Learned estimates of DFT results.

LiPdPt [Cmcm], (021) surface | ML-r²SCAN+rVV10 | work function φ 3.97 eV
Tm3Rh2Se2 [C2/m], (100) surface | ML-r²SCAN+rVV10 | work function φ 4.43 eV